Machine-learning estimates, not calculations

Im-3m Fe(100) on Pbcn V2C(110)
functional: ML-r2SCAN+rVV10
interfacial work of separation: 4.94 J/m2

Tl(0001)/Ti-terminated CaTiO3(010) interface
functional: ML-r2SCAN+rVV10
remark: this method failed a lab check: a work of adhesion's change between two substrates
interfacial work of separation: 0.58 J/m2

SmRh(100) on top of MgMoO4(110)
functional: ML-r2SCAN+rVV10
remark: this method failed a lab check: work of separation
interfacial work of separation: 1.84 J/m2

CuTe(001) on top of SnS2(0001)
functional: ML-r2SCAN+rVV10
remark: this method failed a lab check: work of separation
interfacial work of separation: 0.27 J/m2

PmPo(100) on top of ScBO3(10-14)
functional: ML-r2SCAN+rVV10
remark: this method failed a lab check: work of separation
interfacial work of separation: 0.75 J/m2

Fm-3m Rh(111) on Fm-3m MgS(100)
functional: ML-r2SCAN+rVV10
remark: this method failed a lab check: work of separation
interfacial work of separation: 1.55 J/m2

P63/mmc Dy(0001) on P212121 BaSiO3(001)
functional: ML-r2SCAN+rVV10
remark: this method failed a lab check: work of separation
interfacial work of separation: 1.14 J/m2

W2C(101) on top of KNO3(11-20)
functional: ML-r2SCAN+rVV10
remark: this method failed a lab check: work of separation
interfacial work of separation: 1.4 J/m2